Predictions of a model fitted to DFT for real and hypothetical materials (not calculations):

CsIr$_4$Al$_3$Sn (P4/nmm)
functional: ML-r2SCAN
width of the hyperbolic region: 0.01 eV

MgMn$_4$Ir$_2$Pt$_5$ (P4/mmm)
functional: ML-r2SCAN
width of the hyperbolic region: 0.00 eV

Ni$_2$FeSC (P4/mmm)
functional: ML-r2SCAN
width of the hyperbolic region: 0.00 eV

Sr$_2$Sc$_4$Ga$_3$Si (P-4m2)
functional: ML-r2SCAN
width of the hyperbolic region: 0.00 eV